Estimates for ideal, clean interfaces

hexagonal close-packed Lu (10-10)/rhombohedral perovskite PrAlO3 (01-12) by ML-estimated r2SCAN+rVV10 (remark: this method failed a lab check: work of separation) => work of separation 2.24 J/m²
tetragonal TiAl3 (101)/tetragonal LuVO4 (110) by ML-estimated r2SCAN+rVV10 (remark: this method failed a lab check: work of separation) => work of separation 1.92 J/m²
TaN (11-20) (P-6m2)/tetragonal CuBSe2 (101) by ML-estimated r2SCAN+rVV10 (remark: this method failed a lab check: work of separation) => work of separation 2.14 J/m²
cubic YB12 (111)/trigonal CaCd2Sb2 (0001) by ML-estimated r2SCAN+rVV10 (remark: this method failed a lab check: work of separation) => work of separation 1.27 J/m²
tetragonal Fe2B (211)/cubic SrHg (111) by ML-estimated r2SCAN+rVV10 => work of separation 1.88 J/m²
fcc Cu (110)/cubic HfB12 (110) by ML-estimated r2SCAN+rVV10 => work of separation 3.99 J/m²
P63/mmc Be(0001) on Fm-3m PtIn2(111) by ML-estimated r2SCAN+rVV10 => work of separation 1.71 J/m²
MgCu2-type NdPt2 (110)/cubic Mg2Ge (110) by ML-estimated r2SCAN+rVV10 (remark: this method failed a lab check: work of separation) => work of separation 2.39 J/m²
I4/mmm NbPd3(001) on P4/mmm K2PtCl4(111) by ML-estimated r2SCAN+rVV10 (remark: this method failed a lab check: work of separation) => work of separation 2.07 J/m²
hexagonal NbN (10-10)/tetragonal SrS2 (001) by ML-estimated r2SCAN+rVV10 (remark: this method failed a lab check: work of separation) => work of separation 0.47 J/m²
tetragonal LaOF (001)/tetragonal SrO2 (001) by ML-estimated r2SCAN+rVV10 => work of separation 0.81 J/m²
cubic LaRh2 (100)/cubic SrTiO3 (100) by ML-estimated r2SCAN+rVV10 (remark: this method failed a lab check: work of separation) => work of separation 2.17 J/m²
hexagonal PdTe (10-11)/hexagonal ScTe (10-10) by ML-estimated r2SCAN+rVV10 => work of separation 0.91 J/m²
R-3c Al2O3(0001) on P-421m BaSe3(100) by ML-estimated r2SCAN+rVV10 => work of separation 0.82 J/m²
cubic SrTl (100)/cubic SrPd2 (110) by ML-estimated r2SCAN+rVV10 => work of separation 2.24 J/m²
P6/mmm ThNi2(0001) on Fm-3m Rb2S(111) by ML-estimated r2SCAN+rVV10 (remark: this method failed a lab check: work of separation) => work of separation 0.65 J/m²